Estimates for ideal, clean interfaces

crystal & theory & remark & result \\
\hline
MoP$_{2}$(111) with a Th(110) overlayer & ML-r²SCAN+rVV10 & - & work of interfacial separation 2.9 J/m2 \\
P6/mmm NbAu2(10-10) on Fd-3m Si(110) & ML-r²SCAN+rVV10 & this method failed a lab check: work of separation & work of interfacial separation 3.47 J/m2 \\
Pt(111) on SiC(10−10) (4H structure) & ML-r²SCAN+rVV10 & this method failed its lab check & work of separation (WoS) 3.83 J/m2 \\
Pd$_{2}$Si(0001) with a LaBi(100) overlayer & ML-r²SCAN+rVV10 & - & work of interfacial separation 1.74 J/m2 \\
P63/mmc Mg(0001) on Fddd RuGa2(010) & ML-r²SCAN+rVV10 & this method failed a lab check: work of separation & work of interfacial separation 2.19 J/m2 \\
CdGeAs$_{2}$(110) with a PdTe(10-10) overlayer & ML-r²SCAN+rVV10 & this method failed a lab check: work of separation & work of interfacial separation 0.98 J/m2 \\
P63/mmc WB2(0001) on Pm-3m NdHg(100) & ML-r²SCAN+rVV10 & - & work of interfacial separation 3.54 J/m2 \\
TiSi$_{2}$(021) [Cmcm] with a NbPd$_{3}$(101) overlayer & ML-r²SCAN+rVV10 & - & work of interfacial separation 4.13 J/m2 \\